Output of a DFT surrogate for possibly hypothetical materials (not calculations)

- InMnIr (No. 74): ML-r²SCAN bulk elastic modulus 138 GPa
- Gd2SbO2 (I4/mmm): ML-r²SCAN bulk elastic modulus 75 GPa
- CsHf₉N₁₂ (No. 157): ML-r²SCAN bulk elastic modulus 77 GPa
- Y2ScCuAl3Ge2 (Amm2): ML-r²SCAN bulk elastic modulus 93 GPa
- Zr₆Co₂Cu₃Si₂ (No. 160): ML-r²SCAN bulk elastic modulus 135 GPa
- NaTi₂N₃ (No. 164): ML-r²SCAN bulk elastic modulus 170 GPa
- HfSnO4 (P2/c): ML-r²SCAN+U bulk elastic modulus 198 GPa
- Y₂Fe₃Ni₉ (No. 15): ML-r²SCAN bulk elastic modulus 155 GPa
- Hf2GaC (P63/mmc): ML-r²SCAN bulk elastic modulus 149 GPa
- BePtBr₆ (No. 1): ML-r²SCAN bulk elastic modulus 8.9 GPa
- Al4SnGeSb4 (R3m): ML-r²SCAN+rVV10 bulk elastic modulus 56 GPa
- Hf₂Pd₃Si₄ (No. 11): ML-r²SCAN bulk elastic modulus 167 GPa